ML estimates for possibly hypothetical materials (not calculations).

compound & symmetry & theory & E$_g$ (r2SCAN+SOC) [eV] \\
\hline
Cs$_3$Li$_2$MgPSeS & C2/c, no. 15 & ML-r2SCAN+SOC & 2.08 \\